{"compound": "Ga3 Mn6 Mo3 Ta4", "space_group": "#123", "method": "ML-DFT-r2SCAN", "plasma frequency ωp [eV]": 2.46}
{"compound": "hexagonal Ti2GaN (0001)/hexagonal Tb (10-10) stack", "method": "ML-r2SCAN+rVV10", "remark": "this method failed a lab check", "work of separation W_sep [J m⁻²]": 3.11}
{"compound": "amorphous SiO2/HfO2 with an oxide layer of 75% W and 25% In", "method": "ML-DFT-r2SCAN", "remark": "a learned potential made the glass; this method failed a lab check; the HfO2 is largely crystalline", "gate threshold voltage shift [V]": -0.209}
{"compound": "chalcopyrite-type CuPN2", "system": "Cr_{Cu} center", "method": "ML-DFT-HSE06", "remark": "further charges may be stable", "E(+1/0) - E_VBM [eV]": 2.04}
{"compound": "NbAgTe2RhSe2", "space_group": "I-4", "method": "ML-r2SCAN and r2SCAN+rVV10", "high-frequency relative permittivity": 14.3}
{"compound": "Hf2 Mn1 Zr1", "space_group": "#63", "method": "ML-DFT-r2SCAN", "predicted energy band gap [eV]": 0.00}
{"compound": "RaSn(PO4)2", "space_group": "C2/m", "method": "ML-DFT-r2SCAN", "modulus of elasticity in shear [GPa]": 42.2}
{"compound": "Cu1 Lu1 Si1(10-10) slab", "space_group": "#194", "method": "ML-DFT-r2SCAN", "specific surface energy [J m⁻²]": 2.00}
{"compound": "Al1 B1 Li1 N4 P1", "space_group": "#2", "method": "ML-DFT-r2SCAN", "r2SCAN electronic dielectric constant": 4.09}
{"compound": "Ga2 O5 Si1", "space_group": "#15", "method": "ML-DD-r2SCANH with spin-orbit coupling", "predicted energy band gap [eV]": 6.94}
{"compound": "GaN (0001) with a VSb2 overlayer", "method": "ML-r2SCAN with HSE06 band edges", "remark": "this method failed a lab check", "Schottky barrier height for electrons [eV]": 0.59}
{"compound": "Ga2 La1 O6 Y1", "space_group": "#31", "method": "ML-r2SCAN+rVV10", "conduction-band effective mass [m0]": 0.46}
{"compound": "CoAl(110) on ZrC(110) (rock salt structure)", "method": "ML-r2SCAN+rVV10", "remark": "this method failed a lab check", "work of separation W_sep [J m⁻²]": 3.83}
{"compound": "Ga2 Mn1 Y1", "space_group": "#55", "method": "ML-DFT-r2SCAN", "enthalpy of formation [eV atom⁻¹]": -0.54}
{"compound": "F6 Ni1 Ti1(10-11) slab", "space_group": "#162", "method": "ML-DFT-r2SCAN", "specific surface energy [J m⁻²]": 0.49}
{"compound": "La0.5Y0.5LuO3/LaScO3 on BaHf0.5Ge0.5O3(001)", "method": "an ML model of a dielectric-dependent hybrid + spin-orbit coupling", "remark": "this method failed a lab check", "VBO (La0.5Y0.5LuO3 − LaScO3) [eV]": 0.43}